Estimated by a model fitted to DFT

When diffusion of the Ta_Al-Va_Al complex in corundum aluminium oxide (q = -1) is calculated with estimated r²SCAN, the migration barrier is 2.75 eV.
When a lithium atom occupying an indium lattice site next to a tin atom occupying an indium lattice site (Li_In–Sn_In) in zinc blende indium(III) phosphide is calculated with ML-predicted HSE06, the complex binding energy (positive = bound) for Fermi level in the middle of the gap is 0.6 eV.
We ran ML-HSE06 on a vacancy of O next to interstitial Cl in cubic Y2O3 (Ia-3) (remark: shallow levels aren't counted) and found that its (−/2−) defect level below the bottom of the conduction band is 0.03 eV.
We ran estimated HSE06 on arsenic at a substitutional site next to vanadium at an interstitial site in elemental silicon-I (remark: shallow levels aren't counted) and found that its (+/0) defect level above the top of the valence band is 0.82 eV.
When a gallium atom occupying a boron lattice site next to a lithium atom occupying a boron lattice site (Ga_B–Li_B) in cubic boron monoarsenide (F-43m) is calculated with ML-predicted HSE06, the complex binding energy (positive = bound) for Fermi level in the middle of the gap is -0.03 eV.
When diffusion of the Y_Zn-Va_Zn complex in zinc blende ZnTe (q = -1) is calculated with ML-predicted HSE06, the migration barrier is 1.49 eV.
When diffusion of interstitial rhenium in zinc blende ZnS (q = +1) is calculated with ML-predicted r²SCAN, the migration barrier is 1.2 eV.
We ran ML-predicted r²SCAN on diffusion of interstitial chromium in hexagonal boron nitride (q = 0) and found that its migration barrier is 0.24 eV.